Estimates, from a fitted model

For each compound: ML-estimated thermal conductivity [W/m·K]; ML-estimated Debye temperature [kelvin]
LiBiSeO 1.07 232
CoBiS 3.30 289
TmNiAs 5.4 319
CaInCo 10.3 257
YAg3Bi2 13.1 161
HfRuSb 10.4 251
Gd2MgTe4 1.30 178
Li3AgTe2 1.28 214
K2P2PdO7 2.85 309
Na4Dy2Y3F19 3.07 383
Tb0.1Y0.9B5.7 39.7 684
lanthanum dioxymonocyanamide 4.31 289
Ti0.93In0.07 7.8 385
K2TlF5 1.42 225
Sr2PdF6 2.26 327
Rb6CoS4 0.91 168
FeGaTe2 (space group I-42d, No. 122) 4.83 199
BeAl1.99Cr0.01O4 31.2 1050
Na3AlB2Se6 1.07 194
Tl3AgTe1.4S0.6 0.280 112
NaCdRu (space group F-43m, No. 216) 14.9 231
CrTe2Ag 0.64 143
Cd8Sn3Si 16.6 187
BaSnNi (space group F-43m, No. 216) 1.84 192
CaEu2Sb2 1.70 207
HfFe0.8Co0.2Ge 3.47 361
LaAuSeO 1.71 204
Rb3BiS3 0.63 150
H3O5PRb2 0.84 266
Mg3Zr2Te6 1.25 217
Rb3Zr4F19 1.39 253
Tl2GeSe3 0.407 126